Estimates, from a fitted model

Columns: ML-estimated elastic constant C12 [GPa]; ML-estimated bulk modulus [GPa]; ML-estimated highest zone-center phonon frequency [cm-1]; ML-estimated mean atomic volume [Å³]
F2: 3.6, 4.01, 1108, 15.15
SmAgSe2 (samarium silver selenide) (I-42d, #122): 45, 57, 186, 24.9
intermetallic Sn0.6Pb0.4: 39, 45.0, 116, 29.6
ScHS2 (P63/mmc): 36, 36.5, 1678, 18.76
Zr(TeO4)2: 80, 128, 906, 12.31
ZnO0.99S0.01: 120, 140, 557, 12.11
Eu4Si3Ni3O15: 90, 152, 870, 11.50
InAsS4: 3.7, 20.7, 421, 24.7
K2SnI6 (potassium tin iodide) (P4/mnc, #128): 10, 11.3, 179, 41.6
Nb0.94Mo0.06: 130, 178, 230, 17.90
KNaCl2 (potassium sodium chloride): 11, 21.3, 184, 26.4
intermetallic AuIr: 210, 250, 168, 15.31
intermetallic Zn2Sn: 42, 57, 158, 20.9
NbB5.52O6.48 (Fm-3m, #225): 64, 88, 1512, 11.14
KGaS2: 23, 31.5, 394, 24.9
Co4Re7B9 (cobalt rhenium boride): 230, 354, 673, 9.62